* magnesium manganese nitride (Mg2MnN3) in Cmc21, substitutional Al impurity at the Mn site: ML-r²SCAN with HSE06 band edges (remark: further charges may be stable) (0/+) thermodynamic transition level above the valence band edge 0.3 eV
* Na4OI2(001) (I4/mmm) on LaAlO3(01-12) (R-3c): ML-r²SCAN+rVV10 with HSE06 band edges valence band lineup (film measured from the substrate) 0.7 eV
* zirconium lanthanum phosphide (Zr2La4P3) in R-3m: ML-r2SCAN meta-GGA bulk modulus K 53 GPa
* antimony(III) sulfate (Sb2(SO4)3) in P21/c, substitutional Te impurity at the Sb site, defect formation energy minimized over growth conditions: ML-r²SCAN with HSE06 band edges (remark: further charges may be stable) defect formation energy with EF halfway between the VBM and CBM 0.7 eV
* lanthanum copper carbide (La3Cu2C) in P-3, (110) facet: ML-r2SCAN meta-GGA surface energy γ 0.7 J/m^2
* PdSe2(001) (Pbca) on AlGaAs2(100) (P-4m2) [zincblende (110)]: ML-r²SCAN+rVV10 with HSE06 band edges valence band lineup (film measured from the substrate) 0.3 eV
* B36CSi9Sr3 in R3m, temperature: 300: ML-r2SCAN meta-GGA isotopically pure average lattice thermal conductivity at 300 K (r2SCAN, BTE) 44 W m⁻¹ K⁻¹
* Al3Ru2Ga intermetallic in P2/c: ML-r2SCAN meta-GGA estimated energy band gap 0.0 eV
* amorphous La89Zn11 oxide: ML-r²SCAN+rVV10 (remark: a learned potential made the glass) elastic modulus (E) 76 GPa
* polar orthorhombic zirconium dioxide, Ni at an interstitial site: an ML model of the study of a defect (r²SCAN, against HSE06's band edges) (remark: further charges may be stable) defect formation energy for a midgap Fermi level, minimized over the allowed atomic chemical potentials 2.7 eV
* La0.5Bi0.5Al0.5Sc0.5O3/CaHfO3, strained to SrTiO3 (001): an ML model of a dielectric-dependent hybrid+SOC (remark: this method failed a lab check) conduction band lineup (second layer measured from the first layer) 1.9 eV
* amorphous Si38Ge31Zn17W14 oxide: ML-r²SCAN+rVV10 (remark: a learned potential made the glass) elastic modulus (E) 50 GPa